# Neural-network predictions for known or invented materials (not calculations)

Compound  Symmetry  Case  Functional  Remark  Result
Na2SrMg3Tl2Te8  I-42d, No. 122  antisite Tl on the Te sublattice  ML-r2SCAN+rVV10 with HSE06 band edges  further charges may be stable  (0/−1) acceptor level above the valence band 1.33 eV
amorphous Ge0.39S0.34Si0.27  -  -  ML-r2SCAN+D3  a learned potential made the glass  estimated bandgap without tail states 1.51 eV